Machine-learning estimates, not calculations

Q: What does estimated HSE06 hybrid DFT give for the Ba_{Si}–Fe_{Si} complex in alpha-quartz silica?
A: The binding energy (positive if they attract) (Ba_Si(-1) + Fe_Si(-1) → Ba_Si–Fe_Si(-2)) is 0.25 eV.

Q: What does surrogate r2SCAN meta-GGA give for Ti migration by the interstitial mechanism in WSe2 (P63/mmc) (bulk 2H, charge +1)?
A: The migration barrier is 1.63 eV.